Surrogate-model predictions.

Crystal; Symmetry; Method; Result
Ni2InTiO6; P1, no. 1; ML-r2SCAN+U; lattice vibrational free energy at 100 K 65 meV/atom
CsNbW2Se6; P-62m, no. 189; ML-HSE06 hybrid DFT; predicted band gap including spin-orbit coupling 1.4 eV
K2N2Te; P-4m2, no. 115; ML-r2SCAN+rVV10 shifted to the HSE06 gap; direct absorption onset at α = 10 μm⁻¹ 2.8 eV
Ca4PtAg3; Pm, no. 6; ML-r2SCAN meta-GGA; sound velocity v_T (shear mode) 1.9 km s⁻¹
NaOsO4; I41/a, no. 88; ML-r2SCAN meta-GGA; in-plane electron effective mass m*_ab 2.9 m_0
Sc6PtAg5; Immm, no. 71; ML-r2SCAN meta-GGA; energy of cohesion 4.1 eV atom⁻¹
SrLa14Y; P4/mbm, no. 127; ML-r2SCAN meta-GGA; energy of the lowest plasmon mode 9 eV
MgLaZnSn; F-43m, no. 216; ML-r2SCAN meta-GGA; sound velocity v_T (shear mode) 2.0 km s⁻¹
LiKHg2Br6; R-3; ML-r2SCAN+rVV10; hole effective mass in the ab plane 2.8 m_0
Na14Ho2Al14Te10S21; C2, no. 5; ML-r2SCAN+rVV10; mean vibrational frequency 206 1/cm
NbFeIrRh; Pmmm, no. 47; ML-r2SCAN meta-GGA; C66 160 GPa
CH5ClN6; P21/c, no. 14; ML-r2SCAN + SOC; spin splitting ΔE_VB 0.0 meV